Approximate values from a learned model for materials that may not exist (not simulated directly)

[ML-DFT (r2SCAN)] A15 wolfram, dilute-limit Ti incorporation: enthalpy of solution from the pure element = -0.4 eV
[ML-DFT (r2SCAN)] AgTlTiS4 [I-4], (100) surface: IP = 6.4 eV
[ML-hybrid DFT (HSE06)] GaN (gallium mononitride) [F4̄3m, cubic], antisite N on the Ga sublattice (remark: further charges may be stable): ε(0/+) − Ev = 1.9 eV
[ML-hybrid DFT (HSE06)] Ta2Zn7Ru2O16 [Pbca]: high-frequency dielectric constant = 5.0
[ML-r2SCAN+rVV10] amorphous Ta81Co19 oxide (remark: a learned potential made the glass): energy of formation ΔEf = -2.9 eV atom⁻¹
[ML-r2SCAN+rVV10] Mg7Zn6MoTe13I [R3]: estimated band-gap energy = 1.1 eV
[ML-r2SCAN with HSE06 band edges] LaRh₃–O-terminated diamond(110) interface (remark: this method failed a lab check): electron barrier height = 3.6 eV
[ML-r2SCAN+rVV10] Mo₁₈H₁₂Cl₄Br₂N₂ [P1̄, triclinic]: bulk modulus = 47 GPa
[ML-r2SCAN+rVV10] 1L-HfSe₂ in contact with Ni(100): work of adhesion W_adh for rigid separation = 1.3 J m⁻²
[ML-r2SCAN+rVV10] I4₁/a BaMoO₄(001) deposited on F4̄3m ZnSe(100) (remark: this method failed a lab check): work of interfacial separation = 0.7 J m⁻²
[ML-DFT (r2SCAN)] Sr3Pd7In2 [R-3m]: plasma frequency = 3.3 eV
[ML-r2SCAN+rVV10 with HSE06 band edges] I4/mmm Gd₂BiO₂(001)/Cmc2₁ K₂S₃(100) (remark: this method failed a lab check; 4f levels left out): electron barrier height = 1.3 eV